Ca₂₃MgSb₈(BO₃)₈ in P3m1, (01-12) surface plane by ML-r²SCAN → surface energy γ 0.94 J m-2
RbTeS in C2, (1 1 -1) surface plane by ML-r2SCAN+rVV10 → surface energy γ 0.25 J m-2
Sr₂AsI in I4₁/amd, (1 0 2) surface plane by ML-r²SCAN → surface energy γ 0.44 J m-2
manganese dioxide (MnO₂) in I4/mmm, (0 0 1) surface plane by ML-r²SCAN → surface energy γ 0.83 J m-2
Sc₃IrGa₃ in C2/m, (4 0 1) surface plane by ML-r²SCAN → surface energy γ 1.41 J m-2
BaCa₂LaPd in P4/mmm, (2 0 1) surface plane by ML-r²SCAN → surface energy γ 0.57 J m-2
TiNb₄Al in P-3m1, (10-12) surface plane by ML-r²SCAN → surface energy γ 2.20 J m-2
Ag₁₆Sn₈Si₈Se₃₁S in P1, (0 1 1) surface plane by ML-r²SCAN → surface energy γ 0.22 J m-2
BaSrBiInO₆ in Pc, (0 1 1) surface plane by ML-r²SCAN → surface energy γ 1.12 J m-2
TiLiO₃ in R-3, (10-14) surface plane by ML-r2SCAN+U → surface energy γ 0.68 J m-2
Zn₆SiSn₂Se₁₂ in P3m1, (01-12) surface plane by ML-r²SCAN → surface energy γ 0.29 J m-2
BaLa₇Nb₈Pd₈ in Cmc2₁, (1 0 0) surface plane by ML-PBEsol → surface energy γ 0.84 J m-2
ZrU3C4 in R-3m, (01-18) surface by ML-r²SCAN → surface energy γ 1.45 J m-2
WPd₄ in R-3m, (0001) surface plane by ML-r2SCAN+rVV10 → surface energy γ 1.75 J m-2
RbNbSBr₄ in C2, (1 0 0) surface plane by ML-r²SCAN → surface energy γ 0.06 J m-2
TaIrGa in Pnma, (2 1 0) surface plane by ML-r²SCAN → surface energy γ 1.95 J m-2
ZrNbTe₄ in P2/m, (1 0 1) surface plane by ML-r2SCAN+rVV10 → surface energy γ 0.27 J m-2
FeZr in P-6m2, (11-21) surface plane by ML-r²SCAN → surface energy γ 1.93 J m-2
CsLi₂P in Pmmn, (0 0 1) surface plane by ML-r²SCAN → surface energy γ 0.19 J m-2
GeV2O6 in C2/c, (100) surface by ML-r²SCAN → surface energy γ 0.52 J m-2
Sr2Li4TiGeO8 in Ama2, (110) surface by ML-r²SCAN → surface energy γ 0.90 J m-2
Ca₈MgIn₁₄Ga₈ in R-3, (10-17) surface plane by ML-r²SCAN → surface energy γ 0.65 J m-2
Ni2FeO2(RhO3) in Pbam, (111) surface by ML-r2SCAN+U → surface energy γ 1.68 J m-2
LaIn₂Ge in P4mm, (0 0 1) surface plane by ML-r²SCAN → surface energy γ 0.72 J m-2